Predictions of a model fitted to DFT for known or invented materials (not first-principles results):

ML-HSE06 hybrid DFT run on Zr2SrSe5 (Cm) finished: estimated least direct gap = 1.18 eV